MgFe₂SiP (I4mm) by ML-HSE06 => estimated band gap 0.0 eV
ScTa₃GeTeS₇ (P6₃/mcm) by ML-HSE06 => estimated band gap 0.0 eV
KLiSnSe2 (C2/m) by ML-HSE06 => estimated band gap 1.8 eV
HgIn₂F₂ (I4/mmm) by ML-HSE06 => estimated band gap 0.0 eV